Crystal	Symmetry	Theory	Bulk modulus [GPa]
MgTiZn	P4/nmm	ML-GGA-PBEsol	74